Approximate values: calculated results with some random noise added.

Question: For H migration by the interstitial mechanism in BAs (F-43m, zinc-blende, charge +1), what is the Em (3D) in approximate DFT (r2SCAN)? Answer: about 1.0 eV.
In the case of Ge diffusing interstitially in rock-salt magnesium monoxide (q=0), the migration energy in the (1 1 1) plane from approximate DFT (r2SCAN) is about 0.33 eV.
Next is vacancy-assisted diffusion of substitutional B on Al sites in zinc-blende aluminium arsenide (q=-3) (remark: The lowest form's or the saddle's largest moves, in the smaller cell and then in HSE06, add up to over 0.8 Å, so HSE06's value is less sure), where approximate hybrid DFT (HSE06) puts the Em (3D) at 3.1 eV.
The approximate hybrid DFT (HSE06) value of the Em (3D) for H migration by the interstitial mechanism in ZnS (F-43m, zinc-blende, charge -1) is 1.24 eV.
Q: What is the approximate hybrid DFT (HSE06) Em (3D) for Sn diffusing interstitially in garnet Y₃Al₅O₁₂ (q=+4) (remark: r2SCAN's barrier changed by -0.30 eV from the smaller supercell to the larger, so it may not be converged in the cell's size; In r2SCAN a form with the displaced host atom further from the guest, or the host further rearranged, lies up to 0.2 eV below the lowest compact form)? A: about 1.6 eV.
For reference, the approximate hybrid DFT (HSE06) migration energy in the (0 0 1) plane for Mo diffusing interstitially in 4H-carborundum (q=+1, unpaired electrons: 1) is 3.38 eV.
The entry for S diffusing interstitially in orthorhombic yttrium(III) fluoride (q=-2) records the approximate hybrid DFT (HSE06) migration energy in the (1 0 0) plane as 1.11 eV.
If you need the Em (3D) for Pd diffusing interstitially in zinc-blende cadmium(II) telluride (q=0), approximate DFT (r2SCAN) gives about 0.20 eV.
The short answer is that the approximate DFT (r2SCAN) Em (3D) for vacancy-assisted diffusion of substitutional P on Ge sites in diamond-cubic germanium (q=-2, unpaired electrons: 1) (remark: At the lowest form or the saddle a carrier is only weakly bound, and spreads over much of the supercell) is about 1.1 eV.
When Sc migration by the vacancy mechanism in AlN (P63mc, wurtzite, on Al's site, paired with a vacancy of Al, charge -3) is treated with approximate DFT (r2SCAN), the migration energy in the (0 0 1) plane is 2.4 eV.
